crystal; symmetry; method; result
C₉H₂₃N₃Si; P1̄; ML-r2SCAN; electronic dielectric permittivity ε_el (r2SCAN meta-GGA) 2.47
GeN₃; P4̄m2; ML-HSE06; ε_inf 3.59
Na2CdSnTe4; I-42m; ML-HSE06; ε_inf 7.23
SrBa2O3; P-3m1; ML-r2SCAN; ε_inf 3.76
Sr₄Al₂Ga₃N₃O₇; Pca2₁; ML-HSE06; ε_inf 3.58
Ag₂MgO₄; I4₁/a; ML-r2SCAN; electronic dielectric permittivity ε_el (r2SCAN meta-GGA) 8.6
MgP₄O₁₁ (magnesium ultraphosphate); Cmce; ML-r2SCAN; ε_inf 2.34
MnHfF₆; R3̄; ML-r2SCAN+U and HSE06; ε_inf 2.09
Hg₂Sb₃Br; C2/c; ML-r2SCAN; electronic dielectric permittivity ε_el (r2SCAN meta-GGA) 13.1
C₈H₆CdClN₃O₃S; P2₁; ML-r2SCAN and r2SCAN+rVV10; ε_inf 3.07
SrSn₂O₃; Pcca; ML-HSE06; ε_inf 4.33
KBe₆Au₁₁O₂₄; C2/m; ML-r2SCAN; electronic dielectric permittivity ε_el (r2SCAN meta-GGA) 5.81
FeRh₁₅O₂₄; P6̄c2; ML-r2SCAN+U and HSE06; ε_inf 8.1
Ca₂PbO₄ (calcium plumbate); Pbam; ML-r2SCAN; ε_inf 4.26
FeCrV2O8; C2/m; ML-HSE06; ε_inf 4.67
CeAc2O4Cl; P-1; ML-HSE06; ε_inf 3.70
Rb₂BaSiPb₄S₈; R3̄; ML-r2SCAN; electronic dielectric permittivity ε_el (r2SCAN meta-GGA) 5.93
Sn2As6O15(SeO3)2; C2/m; ML-HSE06; ε_inf 3.17
Li2HgSnTe2S2; Fmm2; ML-HSE06; ε_inf 6.59
LiAlGeO₄; R3; ML-HSE06; ε_inf 2.59
KAgUS₃; Cmcm; ML-r2SCAN and r2SCAN+rVV10; ε_inf 5.89
GdBiTe3; R3m; ML-PBEsol, on the structure from r2SCAN+rVV10; ε_inf 16.4
CH₃O₇PrS; P4₃; ML-r2SCAN; electronic dielectric permittivity ε_el (r2SCAN meta-GGA) 2.71
wurtzite lithium chloride; -; ML-r2SCAN; electronic dielectric permittivity ε_el (r2SCAN meta-GGA) 2.40
In₃BO₆; R3̄; ML-HSE06; ε_inf 3.78
SrAl2Te4; Cccm; ML-HSE06; ε_inf 6.46
Tl₃NbSe₄; I4̄3m; ML-HSE06; ε_inf 7.35
Ba₂SrS₃; P3̄m1; ML-HSE06; ε_inf 4.28
RaBaZr₂O₆; P4/mmm; ML-r2SCANh; ε_inf 4.33
ZnCuSn₂F₁₂; P2₁; ML-HSE06; ε_inf 2.20
Ba2Ti2Si3O12; P2/m; ML-r2SCANh; ε_inf 3.47
MgMn₂O₄ (magnesium manganite); I4₁/amd; ML-HSE06; ε_inf 4.12